Estimates from a network trained on simulations for known or invented materials (not calculations).

According to ML-r2SCAN with HSE06 band edges, Fe replacing Ge (Fe(Ge)) in wurtzite-stannite Ag₂ZnGeS₄ (remark: further charges may be stable) has a transition level ε(0/+) measured from the VBM of 0.28 eV.

According to ML-HSE06, W replacing Nb (W(Nb)) in Nb₂MoO₈ in P1, no. 1 (remark: further charges may be stable) has a transition level ε(0/+) measured from the VBM of 2.80 eV.

At the ML-r2SCAN with HSE06 band edges level, F on O's site in Nd6TcO12 in R-3 (remark: further charges may be stable; 4f levels left out) shows a transition level ε(0/+) measured from the VBM of 1.37 eV.

At the ML-r2SCAN with HSE06 band edges level, F replacing O (F(O)) in V₂MoO₈ in Cm, no. 8 (remark: further charges may be stable) shows a transition level ε(0/+) measured from the VBM of 2.21 eV.

According to ML-HSE06, interstitial O in MgSc2O4 in Pbam (remark: further charges may be stable) has a transition level ε(0/+) measured from the VBM of 0.74 eV.

According to ML-HSE06, V on Zn's site in Be3ZnSe4 in P-43m (remark: further charges may be stable) has a transition level ε(0/+) measured from the VBM of 1.32 eV.

At the ML-DD-RSH-CAM level, an As vacancy (V(As)) in SrSiAs₂ in I4̄2d, no. 122 (remark: further charges may be stable) shows a transition level ε(0/+) measured from the VBM of 0.57 eV.

According to ML-r2SCAN+rVV10 with HSE06 band edges, Zn replacing Co (Zn(Co)) in CuCo₄AlSe₈ in F4̄3m, no. 216 (remark: further charges may be stable) has a transition level ε(0/+) measured from the VBM of 0.25 eV.

According to ML-HSE06, F replacing Ca (F(Ca)) in CaO (burnt lime) in Pbcm, no. 57 (remark: further charges may be stable) has a transition level ε(0/+) measured from the VBM of 0.79 eV.

According to ML-r2SCAN with HSE06 band edges, Si replacing Ga (Si(Ga)) in ordered GaAs₀.₇₅P₀.₂₅ in P4̄3m, no. 215 (remark: further charges may be stable) has a transition level ε(0/+) measured from the VBM of 1.64 eV.

At the ML-r2SCAN with HSE06 band edges level, Mg replacing Ag (Mg(Ag)) in Rb₂Ag₄S₃ in C2/m, no. 12 (remark: further charges may be stable) shows a transition level ε(0/+) measured from the VBM of 0.87 eV.

At the ML-HSE06 level, Y-site Mn in yttrium phosphate (YPO4) in I41/amd, no. 141 (remark: further charges may be stable) shows a transition level ε(0/+) measured from the VBM of 0.20 eV.

At the ML-HSE06 level, S replacing F (S(F)) in SrClF (strontium chloride fluoride) in P4/nmm, no. 129 (remark: further charges may be stable) shows a transition level ε(0/+) measured from the VBM of 2.66 eV.

At the ML-r2SCAN with HSE06 band edges level, an O vacancy (V(O)) in TiNb₆MoO₂₀ in Pm, no. 6 (remark: further charges may be stable) shows a transition level ε(0/+) measured from the VBM of 3.31 eV.

At the ML-r2SCAN with HSE06 band edges level, P replacing H (P(H)) in C₄H₁₀I₃NOPb in P2₁2₁2₁, no. 19 (remark: further charges may be stable) shows a transition level ε(0/+) measured from the VBM of 0.66 eV.

At the ML-DD-RSH-CAM level, vanadium replacing Sn in ordered Sn₀.₈₇₅Si₀.₁₂₅O₂ in Immm, no. 71 (remark: further charges may be stable) shows a transition level ε(0/+) measured from the VBM of 1.38 eV.

According to ML-r2SCAN with HSE06 band edges, interstitial Y (Yᵢ) in Y₂O₃ (yttrium sesquioxide) in Ia3̄, no. 206 (remark: further charges may be stable) has a transition level ε(0/+) measured from the VBM of 4.93 eV.

According to ML-HSE06, C replacing N (C(N)) in Zn₂GaPN₄ in I4̄, no. 82 (remark: further charges may be stable) has a transition level ε(0/+) measured from the VBM of 0.42 eV.

At the ML-DD-RSH-CAM level, interstitial O (Oᵢ) in double perovskite Ca₂AlTaO₆ (remark: further charges may be stable) shows a transition level ε(0/+) measured from the VBM of 1.92 eV.

According to ML-HSE06, Mg replacing O (Mg(O)) in ordered Ba₀.₈Ca₀.₂O in Pa3̄, no. 205 (remark: further charges may be stable) has a transition level ε(0/+) measured from the VBM of 3.21 eV.

According to ML-HSE06, Nb replacing Ti (Nb(Ti)) in Ca₆TiO₈ in Fm3̄m, no. 225 (remark: further charges may be stable) has a transition level ε(0/+) measured from the VBM of 4.34 eV.

At the ML-DD-RSH-CAM level, interstitial Mg (Mgᵢ) in SrMg₂O₃ in P3̄m1, no. 164 (remark: further charges may be stable) shows a transition level ε(0/+) measured from the VBM of 6.33 eV.

According to ML-r2SCAN, Mg replacing Hf (Mg(Hf)) in HfO₂ (hafnium(IV) oxide) in P2₁/c, no. 14 (remark: further charges may be stable) has a transition level ε(0/+) measured from the VBM of 0.68 eV.

According to ML-r2SCAN with HSE06 band edges, La on Ba's site in Ba2InNbO6 in Fm-3m (remark: further charges may be stable) has a transition level ε(0/+) measured from the VBM of 4.33 eV.